Properties predicted by machine learning for known or invented materials (not simulated directly)

ML-r2SCAN meta-GGA run on CsSc5S8 (space group C2/m) finished: electronic part of the relative permittivity at the r²SCAN level = 6.0
ML-r2SCAN meta-GGA run on orthorhombic YGa3O6 (space group No. 61) finished: m_e* = 0.3 m₀